Output of a DFT surrogate for real and hypothetical materials (not calculations):

NaTaO3/PbHf0.5Sn0.5O3 heterojunction grown on KTa0.5Nb0.5O3(001) | an ML model of a dielectric-dependent hybrid with spin–orbit coupling (remark: this method failed a lab check) | electron barrier from the first layer into the second -0.14 eV
LaInO3/KTaO3 on LaAl0.25Sc0.75O3(001) | an ML model of a dielectric-dependent hybrid with spin–orbit coupling (remark: this method failed a lab check) | electron barrier from the first layer into the second -1.44 eV
AgSbO3/CaSnO3 heterojunction grown on LaAl0.5In0.5O3(001) | an ML model of a dielectric-dependent hybrid with spin–orbit coupling (remark: this method failed a lab check) | electron barrier from the first layer into the second 2.50 eV
β-Al0.75Ga1.25O3/β-AlIn0.5Ga0.5O3 on β-Y2O3(−201) | an ML model of a dielectric-dependent hybrid with spin–orbit coupling (remark: this method failed a lab check) | electron barrier from the first layer into the second -0.21 eV